Note: every value here is a machine-learned estimate of the named method's result; none was calculated or measured. Some random noise has been added.

Checked the estimated r2SCAN+rVV10 relaxed adhesion energy (work per area to split the interface, minimized over which surface keeps the impurity) for the Mg(0001)-on-B-ended ScB2(11-21) interface carrying 3.2 atoms/nm² of Zr (remark: this method has passed no lab check, and failed one on pairs that react) and got 1.97 J m⁻².
The table lists the estimated DFT (r2SCAN) relaxed separation work for the Os(0001)/B-ended ScB2(0001) junction incorporating 6.7e14 F atoms per square centimetre (remark: not checked against measurements) as 0.9 J m⁻².
For reference, the estimated DFT (r2SCAN) bulk-to-interface transfer energy (dopant energy at the best interface site minus that in the semiconductor) for substitutional Ga on the Ge site sitting between the Zr5Ge3 film and the Ge(111) surface (remark: an idealized interface) is -0.7 eV.
Next is the Sc_C-As_C associate in carbon (Fd-3m, no. 227), where estimated hybrid DFT (HSE06) puts the pair binding energy (energy released on pairing) for neutral defects at about 3.9 eV.
Checked the estimated hybrid DFT (HSE06) binding energy (positive if they attract) (between neutral defects) for the C<sub>i</sub>–Pd<sub>In</sub> pair in indium phosphide (InP) and got 1.9 eV.
For the pairing energy (neutral defects, > 0 is attractive) of the Ca–Ni complex (Ca_Ti–Ni_i) in rutile TiO2, estimated hybrid DFT (HSE06) yields 4.21 eV.
The relaxed adhesion energy (work per area to split the interface, minimized over which surface keeps the impurity) obtained with estimated r2SCAN+rVV10 for the Ni(111)/Y2O3(110) junction incorporating Cl at 1/3 monolayer coverage (remark: this method failed a lab check: a work of adhesion's change between two substrates) is 0.8 J m⁻².
For reference, the estimated hybrid DFT (HSE06) association energy (neutral pair from neutral constituents, energy cost of separating the pair) for C on Ce's site next to interstitial Co in ceria (CeO2) (Fm-3m) is 4.19 eV.
The estimated DFT (r2SCAN) value of the relaxed separation work for Cu(001) on TaN-ended Ta2N(-12-11) with 1.1e15 C atoms per square centimetre where the two meet (remark: not checked against measurements) is about 1.1 J m⁻².
